Estimated by a model fitted to DFT

[ML-r2SCAN+rVV10] Co(0001) on TeO2(101) (paratellurite structure) (remark: this method failed a lab check: a work of adhesion's change between two substrates): work of separation W_sep = 1.4 J m-2
[ML-r2SCAN+rVV10] hexagonal TaB2(10-12)/tetragonal MgF2(110) stack (remark: this method failed a lab check: work of separation): work of separation W_sep = 1.3 J m-2